Estimated by a model fitted to DFT

When Pmmn Cu3Sn(021) on P6/mmm ZrB2(10-11) is calculated with ML-predicted r²SCAN+rVV10, the work of separation is 2.81 J/m².
We ran ML-predicted r²SCAN+rVV10 on the hexagonal NbN(10-10)/antiferroelectric PbZrO3(011) interface (remark: this method failed a lab check: work of separation) and found that its work of separation is 1.02 J/m².
We ran ML-predicted r²SCAN+rVV10 on the cubic Ir(100)/cubic VH2(110) interface and found that its work of separation is 4.24 J/m².
When the WC-type ZrTe(11-20)/tetragonal CaHI(001) interface is calculated with ML-predicted r²SCAN+rVV10 (remark: this method failed a lab check: work of separation), the work of separation is 0.27 J/m².
When the rhombohedral CuAlO2(01-12)/cubic SrZrO3(110) interface is calculated with ML-predicted r²SCAN+rVV10, the work of separation is 1.55 J/m².
We ran ML-predicted r²SCAN+rVV10 on the body-centered cubic Mo(110)/cubic Tl2PtCl6(110) interface (remark: this method failed a lab check: work of separation) and found that its work of separation is 1.89 J/m².
We ran ML-predicted r²SCAN+rVV10 on the tetragonal W2B(211)/hexagonal Co(0001) interface and found that its work of separation is 5.07 J/m².
We ran ML-predicted r²SCAN+rVV10 on the cubic Si(110)/orthorhombic AgCuS(010) interface and found that its work of separation is 1.88 J/m².